Approximate values from a learned model for known or invented materials (not simulated directly)

the O4SiSn(010) surface [Cmmm] was studied in an ML model of the study of adsorption in HSE06+D4 (starting from r2SCAN's structures), where its adsorption energy of hydrogen from HSE06 with the D4 dispersion correction equals -0.47 eV. Chromium on the zinc site in zinc selenide [F-43m] was studied in ML-r2SCAN with HSE06 band edges (remark: further charges may be stable), where its acceptor ionization energy (−/0) equals 2.14 eV. Within ML-r2SCAN, the ε-Fe2N-type divanadium carbide(11-21) surface is found to have a meta-GGA (r2SCAN) adsorption energy for *H of -1.33 eV. Within ML-r2SCAN, a dilute Si impurity in tungsten [Pm-3n] is found to have an E_sol relative to the pure solute element of 0.19 eV. Er3Si5/Ga2AsSb (110) was studied in ML-r2SCAN with HSE06 band edges (remark: this method failed a lab check; 4f levels left out), where its electron Schottky barrier equals 0.04 eV. Within ML-DD-RSH-CAM, potassium on the barium site in barium magnesium carbonate [R-3] (remark: further charges may be stable) is found to have an acceptor ionization energy (−/0) of 2.14 eV. the Al3Cu4FeO8(10-11) surface [P-3m1] was studied in ML-r2SCAN, where its ionisation energy equals 4.70 eV. the As2Pd4Y(010) surface [Cmcm] was studied in ML-RPBE, where its RPBE adsorption energy of H equals -0.13 eV.